Output of a DFT surrogate for possibly hypothetical materials.

## BaRhSbO6 (P312, no. 149)
ML-r²SCAN and HSE06 results
static permittivity: 12.4

## AgAuBr2 (Ibam, no. 72)
ML-HSEsol results
static permittivity: 5.93

## CuAl(SO4)2 (C2/m, no. 12)
ML-r²SCAN results
static permittivity: 6.35

## SrSO4 (P6222)
ML-r²SCAN results
static permittivity: 5.80

## Zn3SiSn2Sb3As3 (P21/c, no. 14)
ML-r²SCAN results
static permittivity: 16.8

## Be2Si2AsN3 (C2)
ML-HSEsol results
static permittivity: 8.8

## Na2InMoF8 (Cmmm, no. 65)
ML-r²SCAN+U and HSE06 results
static permittivity: 5.30

## BaZn7Pd8F48 (P-1, no. 2)
ML-r²SCAN results
static permittivity: 6.49

## Ba8ZnNi7F32 (P1, no. 1)
ML-r²SCAN+U and HSE06 results
static permittivity: 9.5

## Bi2Fe2O5 (Pnma)
ML-r²SCAN+U and HSE06 results
static permittivity: 25.6

## NaYSnMoO6 (P21, no. 4)
ML-r²SCAN+U and HSE06 results
static permittivity: 17.7

## CuAgPS2 (Cmc21)
ML-r²SCAN results
static permittivity: 12.4